Machine-learning estimates, not calculations

According to estimated HSE06, a tantalum atom occupying a boron site beside arsenic on the boron site in bulk hexagonal BN has a pair binding energy at total charge +1 of 1.04 eV.
At the ML-HSE06 level, a complex of iodine in place of one oxygen atom and scandium on the hafnium site in HfZrO4 in Pc (an ordered alloy) shows a fixed-charge binding energy (q = +4) of 1.77 eV.
According to ML-estimated HSE06, a N_i interstitial beside an extra, interstitial N atom in m-HfO2 has a neutral-state association energy of 1.87 eV.
According to estimated HSE06, the 1NN complex of a single Hf atom replacing Be with Ga on the Be sublattice in bromellite (BeO) has a neutral-state association energy of 2.14 eV.
At the ML-estimated HSE06 level, the Mn-on-In substitution paired with the N_i defect at nearest-neighbour distance in bixbyite In2O3 shows a binding energy of the complex formed via Mn_In(0) + N_i(+1) → Mn_In–N_i(+1) of 0.76 eV.
According to ML-estimated HSE06, Na substituting for Ga next to one Mo atom in place of a host Ga atom in hexagonal GaN has a complex binding energy, Mo_Ga(+1) + Na_Ga(-2) → Mo_Ga–Na_Ga(-1) of 1.17 eV.
At the surrogate HSE06 level, Hf substituting for Ge paired with Sn in place of one Ge atom in hexagonal GeO2 shows a binding energy (positive if they attract) (Fermi level at the conduction band's bottom) of -0.07 eV.
According to surrogate HSE06, In replacing a Ga atom paired with substitutional Mn on the Ga sublattice in zinc-blende GaAs in F-43m has a binding energy with the Fermi level at mid-gap of 0.03 eV.
At the ML-estimated HSE06 level, a single As atom replacing O immediately neighbouring substitutional N on the O site in alpha-Al2O3 in R-3c shows a binding energy (positive if they attract) (As_O(0) + N_O(-1) → As_O–N_O(-1)) of 0.37 eV.
At the ML-estimated HSE06 level, P on the Si sublattice immediately neighbouring Mg substituting for C in 4H-SiC shows a fixed-charge binding energy for Mg_C(+1) + P_Si(+1) → Mg_C–P_Si(+2) of 0.69 eV.
According to ML-estimated HSE06, the 1NN complex of the Sn_Si substitutional defect with O on the Si sublattice in diamond cubic Si in Fd-3m has a binding energy (positive if they attract) (between neutral defects) of 0.79 eV.
At the estimated HSE06 level, the first-neighbour pair formed by an interstitial Li atom and the Bi_Ge substitutional defect in α-Ge shows a reaction energy gain for Bi_Ge(+1) + Li_i(+1) → Bi_Ge–Li_i(+2) of -0.28 eV.